According to ML-RPBE, the (101) surface of AuSn2 (Pbca) has a CO adsorption energy (RPBE) of -0.14 eV.